Formula, Symmetry, Case, Functional, Remark, Result
Fe12Pd4N3, Cmmm, (100) surface, ML-DFT-r2SCAN, -, workfunction 4.4 eV
CaMgBiF, P4/nmm, -, ML-r2SCAN and r2SCAN+rVV10, -, static k value 19
Ag3Sn on ZnS(110), -, -, ML-DFT-r2SCAN, -, interfacial energy σ 0.8 J m⁻²
P6₃mc InN (112̄0) on P4/nmm TmOI (001), -, -, ML-r2SCAN+rVV10, this method failed a lab check, work of separation (WoS) 0.3 J m⁻²
Pm-3m HfRu(110) on P42/mnm CrO2(110), -, -, ML-r2SCAN+rVV10, this method failed a lab check, work of separation (WoS) 4.4 J m⁻²
manganese aluminum telluride Mn₃Al₂Te₆, "R3, #146", (022̄1) facet, ML-r2SCAN+rVV10, -, surface energy 0.5 J m⁻²
"crystalline Nb₃CaN₄/ZrO₂, interfacial oxygen 4.5 nm⁻²", -, -, ML-DFT-r2SCAN, a learned potential made the glass; this method failed a lab check, effective work function 4.4 eV
Sr-Pd-Au-In compound SrPdAuIn, "R3m, #160", -, ML-DFT-r2SCAN, -, plasma energy ħω_p 6.0 eV
hafnium tin sulfide HfSn₂S₄, "Pnma, #62", -, ML-r2SCAN+rVV10, -, "κL (avg., isotopically pure, 300 K, r2SCAN-BTE) 1.2 W/(m·K)"
Mg₁₅Zn₄Te₁₅SeS₃, "Pmm2, #25", calculated at 300 K, ML-r2SCAN+rVV10, -, isotope-pure lattice thermal conductivity (LTC) 7 W/(m·K)
Ra-Mg-Ga-Co compound Ra₃₅Mg₅GaCo₁₄, "R3̄m, #166", (101̄0) facet, ML-DFT-r2SCAN, -, workfunction 2.3 eV
melt-quenched amorphous HfZrTiOx (Hf:Zr:Ti = 42:38:20), -, -, ML-r2SCAN+rVV10, a learned potential made the glass, ΔEf -3.6 eV atom⁻¹
palladium technetium fluoride PdTcF₆, "R3̄, #148", -, ML-DFT-HSE06, -, predicted band gap Eg 3.3 eV
sodium copper fluoride NaCuF₄, "I4/mcm, #140", -, ML-DFT-r2SCAN, -, G-modulus 23 GPa
Ti3HfTe4, P-3m1, (10-13) surface, ML-DFT-r2SCAN, -, workfunction 3.8 eV
Mo-Ru-Ga compound Mo₆RuGa, "Pm3̄, #200", -, ML-DFT-r2SCAN, -, bulk modulus B0 264 GPa
Hf₄ZnPN₂, "P6̄m2, #187", "neutral nitrogen vacancy (V_N), N-rich growth conditions", ML-DFT-r2SCAN, -, E_form 4.2 eV
Hf₃S₂ bilayer, -, -, ML-r2SCAN+rVV10, this method failed a lab check, reversible work of separation per unit interface area 0.50 J m⁻²
amorphous Si63La29Y8 oxide, -, -, ML-r2SCAN+rVV10, a learned potential made the glass, ΔEf -3.3 eV atom⁻¹
barium lanthanum chloride Ba₂LaCl₇, "P2₁/c, #14", "(102) facet, from the bulk band edges", ML-r2SCAN+rVV10, -, ionisation energy 7.5 eV
RbCSeO₃F₃ bilayer, -, -, ML-r2SCAN+rVV10, this method failed a lab check, reversible work of separation per unit interface area 0.16 J m⁻²
sodium indium antimonide Na₃InSb₂, "Ibam, #72", -, ML-r2SCAN+rVV10, -, G-modulus 11 GPa
Rh₃Fe/HfO₂, -, -, ML-DFT-r2SCAN, a learned potential made the glass, ideal work of separation with unrelaxed surfaces 1.8 J m⁻²
CoSiSe₃(110), "I4̄2d, #122", from the bulk band edges, ML-DFT-HSE06, -, ionisation energy 6.8 eV